Estimates from a network trained on simulations for known or invented materials (not simulated directly).

Q: What does ML-r2SCAN give for BiPaO4 (Pnc2, no. 30)?
A: The static dielectric constant is 37.

Task: estimate the ML-r2SCAN and HSE06 result for Ba4ZnSn11O16 (Pm, no. 6).
Answer: static dielectric constant 14

Task: estimate the ML-r2SCAN+U and HSE06 result for Cu2Be7O9 (P-4b2, no. 117).
Answer: static dielectric constant 8

Q: What does ML-r2SCAN give for Rb2AuSb (Cmcm)?
A: The static dielectric constant is 11.

Task: estimate the ML-r2SCAN+U, with HSE06's ε∞ result for Pt6O11 (P1, no. 1).
Answer: static dielectric constant 13

Task: estimate the ML-r2SCAN and r2SCAN+rVV10 result for Zr3As8PtO23 (P2_1/c, no. 14).
Answer: static dielectric constant 8

Q: What does ML-r2SCAN and r2SCAN+rVV10 give for YGaTe3 (C2, no. 5)?
A: The static dielectric constant is 13.

Task: estimate the ML-r2SCAN result for Ca3P8Os5Ru2 (C2, no. 5).
Answer: static dielectric constant 37

Task: estimate the ML-r2SCAN+rVV10 and PBEsol+U result for MnSbS2I (Pnma).
Answer: static dielectric constant 30

Q: What does ML-r2SCAN+U and HSE06 give for Ti6Ni11H2O24 (I4/mmm, no. 139)?
A: The static dielectric constant is 13.

Q: What does ML-r2SCAN give for Na2Nd15Y9Ru2O42 (P1, no. 1)?
A: The static dielectric constant is 18.

Task: estimate the ML-r2SCAN result for CaB4O7 (Cmcm).
Answer: static dielectric constant 10

Task: estimate the ML-r2SCAN and HSE06 result for Ra2LaRuO6 (R-3, no. 148).
Answer: static dielectric constant 28

Q: What does ML-r2SCAN+U, with HSE06's ε∞ give for Sr2FeSbO6 (R3, no. 146)?
A: The static dielectric constant is 20.

Q: What does ML-r2SCAN+U and HSE06 give for SrNiRuO6 (C2, no. 5)?
A: The static dielectric constant is 17.

Q: What does ML-r2SCAN and PBEsol+U give for Zn4MnSe4O (Imm2, no. 44)?
A: The static dielectric constant is 11.

Q: What does ML-r2SCAN give for NaBrF2 (P6_3/mmc, no. 194)?
A: The static dielectric constant is 7.

Task: estimate the ML-r2SCAN result for HfSc4Mn4S12 (Ibam, no. 72).
Answer: static dielectric constant 19

Task: estimate the ML-r2SCAN+U+rVV10 and HSE06 result for Hf2Ni2SbPO10 (P3, no. 143).
Answer: static dielectric constant 16

Q: What does ML-r2SCAN and r2SCAN+rVV10 give for Sr2GeSe5 (Cm)?
A: The static dielectric constant is 13.

Task: estimate the ML-r2SCAN result for Nb2O5 (diniobium pentoxide) (P-1, no. 2).
Answer: static dielectric constant 29

Q: What does ML-r2SCAN give for Be2OSe (I-42d)?
A: The static dielectric constant is 8.

Task: estimate the ML-r2SCAN result for BaBi2Cr2O7 (P-4m2, no. 115).
Answer: static dielectric constant 30

Task: estimate the ML-r2SCAN+U result for La5Bi3O12 (P2_12_12_1, no. 19).
Answer: static dielectric constant 21

Task: estimate the ML-r2SCAN+U and HSE06 result for Ba2ZnNiO5 (P-6m2, no. 187).
Answer: static dielectric constant 16

Q: What does ML-r2SCANh give for Ba4Sb2O9 (P6_3/m, no. 176)?
A: The static dielectric constant is 14.

Task: estimate the ML-r2SCAN, with HSE06's ε∞ result for Zn2MoO5 (C2/m, no. 12).
Answer: static dielectric constant 10

Q: What does ML-r2SCAN give for BaTeS2O8 (C2/m, no. 12)?
A: The static dielectric constant is 14.

Task: estimate the ML-r2SCAN result for Li4SrBr6 (Cmcm).
Answer: static dielectric constant 11

Task: estimate the ML-r2SCAN+U and HSE06 result for Ba2YWO6 (P4/n, no. 85).
Answer: static dielectric constant 31

Task: estimate the ML-r2SCAN result for SrAg6F8 (R-3, no. 148).
Answer: static dielectric constant 12

Task: estimate the ML-PBEsol+U result for EuHgSiS4 (Ama2, no. 40).
Answer: static dielectric constant 13